Surrogate-model predictions

GaSb, Zr_int carrying total charge +2, zinc-blende
functional: ML-predicted HSE06
migration energy: 1.54 eV

C (space group Fd-3m), 0 state of mobile interstitial Au, diamond-cubic
functional: ML-estimated HSE06
hopping barrier for long-range diffusion: 4.68 eV

Si (space group Fd-3m), interstitial Cl carrying total charge -1, diamond-cubic
functional: estimated r2SCAN
long-range migration barrier: 1.29 eV

WS2 (space group P63/mmc), Sc migration by the interstitial mechanism, bulk 2H, charge +3
functional: surrogate r2SCAN
migration enthalpy: 1.42 eV

SnO2 (space group P42/mnm), N interstitial in charge state -1, rutile
functional: ML-estimated HSE06
long-range migration barrier: 1.48 eV

Y2O3 (space group Ia-3), Hf in interstitial configuration [+4], bixbyite
functional: surrogate r2SCAN
kinetic barrier to long-range diffusion: 2.15 eV

AlAs (space group F-43m), F migration by the vacancy mechanism, zinc-blende, on As's site, paired with a vacancy of As, charge +1
functional: estimated r2SCAN
migration barrier: 2.54 eV

ZrO2, Al_Zr with a neighbouring V_Zr with charge -5, tetragonal
functional: ML-r2SCAN
migration barrier: 2.63 eV

LaAlO3 (space group R-3c), Fe interstitial carrying total charge +3, rhombohedral
functional: estimated r2SCAN
kinetic barrier to long-range diffusion: 2.04 eV

YF3 (space group Pnma), Pt migration by the interstitial mechanism, orthorhombic, charge 0
functional: estimated HSE06
hopping barrier for long-range diffusion: 1.15 eV

HfO2, Te_O + V_O complex with charge 0, monoclinic
functional: ML-r2SCAN
migration barrier: 3.39 eV

BAs (space group F-43m), Hf on B moving with a neighbouring V_B carrying total charge -2, zinc-blende
functional: surrogate r2SCAN
long-range migration barrier: 3.72 eV

GaAs (space group F-43m), vacancy-mediated sulfur diffusion, zinc-blende, on As's site, paired with a vacancy of As, charge 0
functional: estimated HSE06
migration barrier: 2.59 eV

Y3Al5O12 (space group Ia-3d), migration of interstitial Br, garnet, charge -1
functional: ML-predicted r2SCAN
migration barrier: 1.09 eV

SiC (space group P63mc), Ca substituting C and migrating via a C vacancy [+2], 4H
functional: surrogate r2SCAN
migration barrier: 4.84 eV

bulk 2H-MoS2, Bi in interstitial configuration [+1]
functional: surrogate r2SCAN
migration barrier: 1.28 eV